# Approximate values from a learned model for possibly hypothetical materials

When Sc₄Zn₂Co₃Sn₄Rh₅(101̄3) surface [P3̄m1] is calculated with ML-RPBE, the RPBE ΔE_ads(*N) is -0.83 eV.
We ran ML-RPBE on the (01-12) surface of ZrIr2In [R-3] and found that its RPBE ΔE_ads(*N) is -0.29 eV.
When the (10-12) surface of LaNiPdGa [P-3m1] is calculated with ML-RPBE, the RPBE ΔE_ads(*O) is -1.64 eV.
We ran ML-DFT-r2SCAN on CuAuBi₃(001) surface [P2₁/m] and found that its r2SCAN-calculated hydrogen adsorption energy ΔE_H is 0.45 eV.
When platinum monoboride(001) surface [Pbca] is calculated with ML-RPBE, the ΔE_ads(OH) at the RPBE level is -0.63 eV.
We ran ML-DFT-r2SCAN on Rh₂Ir₃S₈(100) surface [C2/m] and found that its r2SCAN-calculated carbon adsorption energy ΔE_C is 3.04 eV.
When Ti₂In₂N(101̄0) surface [P6₃/mmc] is calculated with ML-RPBE, the RPBE ΔE_ads(*H) is -0.31 eV.
We ran an ML model of the study of adsorption in HSE06+D4 (starting from r2SCAN's structures) on Co₄GeS₃(011) surface [Pm] and found that its HSE06-D4 Ead of H is -0.44 eV.
We ran ML-RPBE on the (110) surface of FeCr3 [Fm-3m] and found that its RPBE ΔE_ads(*H) is -0.69 eV.
We ran ML-DFT-r2SCAN on Ti₁₂Al₃Sb(001) surface [Pmmm] and found that its r2SCAN-calculated hydrogen adsorption energy ΔE_H is -1.22 eV.
We ran ML-DFT-r2SCAN on the (11-20) surface of Sc3Se4 [P63/m] and found that its r2SCAN-calculated nitrogen adsorption energy ΔE_N is -0.82 eV.
We ran ML-RPBE on HfIn₂P₂(123̄3) surface [P3̄m1] and found that its RPBE ΔE_ads(*H) is 0.27 eV.